Output of a DFT surrogate for real and hypothetical materials:

HfB2 on ZnO(0001) was studied in ML-r2SCAN with HSE06 band edges (remark: this method failed a lab check), where its n-type Schottky barrier equals -0.6 eV. CaAl2 on 4H-SiC(0001) was studied in ML-r2SCAN with HSE06 band edges (remark: this method failed a lab check), where its n-type Schottky barrier equals 1.2 eV. Within ML-r2SCAN with HSE06 band edges, WGe2 on 4H-SiC(000-1) (remark: this method failed a lab check) is found to have an n-type Schottky barrier of 1.7 eV. Within ML-r2SCAN with HSE06 band edges, a Nb2AlC contact to GaSb (100) (remark: this method failed a lab check) is found to have an n-type Schottky barrier of 0.3 eV. Within ML-r2SCAN with HSE06 band edges, a ScRe2 contact to c-BN (110) (remark: this method failed a lab check) is found to have an n-type Schottky barrier of 2.9 eV. Within ML-r2SCAN with HSE06 band edges, a Hf2Si contact to H-terminated diamond (100) (remark: this method failed a lab check) is found to have an n-type Schottky barrier of 4.7 eV. Within ML-r2SCAN with HSE06 band edges, TiNi2Ga on AlN(0001) (remark: this method failed a lab check) is found to have an n-type Schottky barrier of 2.5 eV. Within ML-r2SCAN with HSE06 band edges, an YB2 contact to Si (111), with Ir segregation (remark: this method failed a lab check) is found to have an n-type Schottky barrier of 0.5 eV.